Neural-network predictions for possibly hypothetical materials (not first-principles results)

ML-r²SCAN predicts that the (0001) surface of Ba3CdRuO6 [R-3c] (from the bulk band edges) has an ionization potential of 2.75 eV. ML-HSE06 predicts that the (111) surface of Ca2Sn [Pnma] (from the bulk band edges) has an ionization potential of 2.92 eV. ML-HSE06 predicts that the (110) surface of V3Sn5Mo3O21 [P-1] (from the bulk band edges) has an ionization potential of 5.96 eV. ML-HSE06 predicts that the (112) surface of BaSrCa5Bi2SiO6 [Cmcm] (from the bulk band edges) has an ionization potential of 3.01 eV. ML-r²SCAN gives the (120) surface of Zn2Cd3SiTeAs2S3 [P42/m] (from the bulk band edges) an ionization potential of 5.50 eV. ML-HSE06 predicts that the (20-25) surface of Mg8CoAl15O32 [R-3m] (from the bulk band edges) has an ionization potential of 7.39 eV. ML-HSE06 predicts that the (411) surface of Sr4CrSiN5 [Ima2] (from the bulk band edges) has an ionization potential of 2.79 eV. ML-r²SCAN predicts that the (100) surface of monoclinic Nd2Ti2O7 [P21] (from the bulk band edges) (remark: 4f levels left out) has an ionization potential of 6.11 eV. ML-HSE06 gives the (10-1) surface of InTiVF6 [C2/c] (from the bulk band edges) an ionization potential of 4.99 eV. ML-HSE06 gives the (011) surface of LaBP2 [P-1] (from the bulk band edges) an ionization potential of 4.78 eV. ML-HSE06 gives the (001) surface of BaMoO4 [P21/c] (from the bulk band edges) an ionization potential of 8.16 eV. ML-HSE06 predicts that the (001) surface of FeNb3O8 [P21/c] (from the bulk band edges) has an ionization potential of 5.00 eV. ML-r2SCAN+U predicts that the (011) surface of CsPtCl3·2H2O [P-1] (from the bulk band edges) has an ionization potential of 6.05 eV. ML-r²SCAN predicts that the (100) surface of BaFe4Sb2O12 [I4/m] (from the bulk band edges) has an ionization potential of 6.61 eV. ML-HSE06 predicts that the (110) surface of CsNaCdP2O7 [Pmc21] (from the bulk band edges) has an ionization potential of 6.98 eV. ML-r²SCAN predicts that the (111) surface of RaSO4 [I-4m2] (from the bulk band edges) has an ionization potential of 5.79 eV.